Neural-network predictions for known or invented materials (not first-principles results).

crystal; space group; functional; remark; result
melt-quenched amorphous GaGeS (atomic ratio Ga:Ge:S = 21:50:29); -; ML-r2SCAN+D3; a learned potential made the glass; predicted band gap (tail states excluded) 1.52 eV
orthorhombic Sc2Pd3; Cmcm; ML-r2SCAN; -; Drude plasma energy ħΩ_p 4.11 eV
(001) orthorhombic Dy14Zn7Co4Pt7Pb surface; Immm; ML-r2SCAN; -; workfunction 3.21 eV
Cmcm Hf3AlN(021) with a Fm-3m Al(111) overlayer; -; ML-r2SCAN+rVV10; this method failed a lab check; work per unit area to separate the interface into two free surfaces 2.99 J/m²